Estimates, from a fitted model

Here we consider intermetallic Mn$_{5}$Pb$_{3}$ (P6$_{3}$/mcm, #193), which has an ML-estimated mean atomic volume of 19.1 Å³.
In addition, the ML-estimated mean atomic volume of BaFeCrF$_{7}$ (barium iron chromium fluoride) is 13.65 Å³.
Exercise 4. Use the fact that the ML-estimated volume per atom V₀ of CuGa0.21Al0.79O2 is 10.19 Å³.
For comparison, SrLa$_{6}$OsBr$_{12}$ (strontium lanthanum osmium bromide) has an ML-estimated volume per atom of 34.6 Å³.
La$_{2}$K$_{2}$Sb$_{2}$Se$_{9}$ shows an ML-estimated volume per atom of around 29.8 Å³/atom.
The ML-estimated volume per atom V₀ of NdGe2Ir is 20.0 Å³ per atom.